Estimates for ideal, clean interfaces

1. YRh2(100)/rhombohedral LaAlO3(11-20) stack: ML-predicted r²SCAN+rVV10 (remark: this method failed a lab check: work of separation) work of separation per unit area 1.74 J m⁻²
2. Fm-3m NaBr(110) on P4/nmm LaOCl(001): ML-predicted r²SCAN+rVV10 work of separation per unit area 0.32 J m⁻²
3. InBi(001)/MgI2(0001) stack: ML-predicted r²SCAN+rVV10 (remark: this method failed a lab check: work of separation) work of separation per unit area 0.19 J m⁻²
4. TbZn(100)/Mo3Al2C(100) stack: ML-predicted r²SCAN+rVV10 work of separation per unit area 3.95 J m⁻²
5. Ti3InN(100)/KErS2(10-14) stack: ML-predicted r²SCAN+rVV10 (remark: this method failed a lab check: work of separation) work of separation per unit area 1.52 J m⁻²
6. Cu(100)/LuMg(111) stack: ML-predicted r²SCAN+rVV10 work of separation per unit area 2.82 J m⁻²
7. LuRh2(111)/SrSe(100) stack: ML-predicted r²SCAN+rVV10 (remark: this method failed a lab check: work of separation) work of separation per unit area 1.43 J m⁻²
8. LuIr2(110)/V2GaC(10-10) stack: ML-predicted r²SCAN+rVV10 work of separation per unit area 2.91 J m⁻²
9. TiGa3(112)/Bi4Se3(0001) stack: ML-predicted r²SCAN+rVV10 work of separation per unit area 0.79 J m⁻²
10. Fe4N(110)/Cu6Sn5(001) stack: ML-predicted r²SCAN+rVV10 work of separation per unit area 3.14 J m⁻²
11. HfSi2(010)/ZnIn2Se4(100) stack: ML-predicted r²SCAN+rVV10 (remark: this method failed a lab check: work of separation) work of separation per unit area 1.32 J m⁻²
12. ScGe2(010)/LuMg(111) stack: ML-predicted r²SCAN+rVV10 work of separation per unit area 3.11 J m⁻²